Rough figures, taken from calculations and perturbed at random

B hopping via vacancies in InP (F-43m) (zinc-blende, on In's site, paired with a vacancy of In, charge -3) was studied in approximate r2SCAN, where its diffusion barrier (in all three dimensions) equals 3.1 eV.

Within approximate HSE06, Ga on interstitial sites in charge state +3 in MgO (Fm-3m) (rock-salt) is found to have a hopping barrier for long-range diffusion (in all three dimensions) of 0.2 eV.

Migration of interstitial tin in SiC (P63mc) (4H, charge 0) was studied in approximate HSE06 (remark: r2SCAN's barrier changed by +0.55 eV from the smaller supercell to the larger, so it may not be converged in the cell's size), where its migration barrier (within the (0 0 1) plane) equals 2.6 eV.

The K interstitial [+1] in ZnS (F-43m) (zinc-blende) was studied in approximate r2SCAN (remark: The lowest form's or the saddle's largest moves, in the smaller cell and then in HSE06, add up to over 0.8 Å, so HSE06's value is less sure), where its migration enthalpy (in all three dimensions) equals 0.12 eV.

Within approximate r2SCAN, In migration by the vacancy mechanism in Ti (P63/mmc) (hcp, on Ti's site, paired with a vacancy of Ti) is found to have a migration barrier (within the (0 0 1) plane) of 0.47 eV.

Within approximate HSE06, diffusing Be interstitials carrying total charge +2 in silicon (remark: The lowest form's or the saddle's largest moves, in the smaller cell and then in HSE06, add up to over 0.8 Å, so HSE06's value is less sure) is found to have a long-range migration barrier (in all three dimensions) of 0.4 eV.

Within approximate r2SCAN, interstitial Ag atoms in charge state +1 in AlAs (F-43m) (zinc-blende) is found to have a kinetic barrier to long-range diffusion (in all three dimensions) of 0.07 eV.

The interstitial Be atom with charge +2 in SiGe (F-43m) (ordered zinc-blende) was studied in approximate r2SCAN, where its migration barrier (in all three dimensions) equals 0.18 eV.

Within approximate r2SCAN, F_O with a neighbouring V_O [+3] in GeO2 (P3121) (α-quartz) (remark: The guest and the vacancy have formal charges of one sign, so they may repel, and be kept together only by the definition; In r2SCAN a form with the empty site further from the guest, or the host further rearranged, lies up to 0.2 eV below the lowest compact form) is found to have a migration barrier (along [0 0 1]) of 2.34 eV.

Zr interstitial with charge +2 in Cu2O (cuprite) was studied in approximate r2SCAN (remark: r2SCAN's barrier changed by -0.39 eV from the smaller supercell to the larger, so it may not be converged in the cell's size; In r2SCAN another form that isn't compact lies up to 0.2 eV below the one that the barrier counts from; The lowest form's or the saddle's largest moves, in the smaller cell and then in HSE06, add up to over 0.8 Å, so HSE06's value is less sure; At the highest saddle the closed shell isn't the lowest electronic state), where its migration enthalpy (in all three dimensions) equals 0.4 eV.

Within approximate r2SCAN, Sb interstitial with charge +5 in Al2O3 (corundum) (remark: In r2SCAN a form with the displaced host atom further from the guest, or the host further rearranged, lies up to 0.7 eV below the lowest compact form) is found to have an activation energy for migration (in all three dimensions) of 4.4 eV.

Vacancy-mediated chlorine diffusion in Sc2O3 (Ia-3) (bixbyite, on O's site, paired with a vacancy of O, charge +3) was studied in approximate HSE06, where its energy barrier for diffusion (excluding formation) (in all three dimensions) equals 2.17 eV.